Estimates for ideal, clean interfaces

estimated r2SCAN+rVV10 run on hexagonal WC (10-11) covered by orthorhombic Pd2B (101) finished: interfacial work of separation = 3.7 J/m2
estimated r2SCAN+rVV10 run on Pm-3m LiTl(110) on Pmc21 ScAlN2(010) [wurtzite (10-10)] (remark: this method failed a lab check: work of separation) finished: interfacial work of separation = 1.9 J/m2
estimated r2SCAN+rVV10 run on orthorhombic Sc2Te3 (001) covered by orthorhombic Rh2S3 (001) finished: interfacial work of separation = 1 J/m2
estimated r2SCAN+rVV10 run on hexagonal Ti2GaN (0001) covered by cubic LaSn3 (100) finished: interfacial work of separation = 3.4 J/m2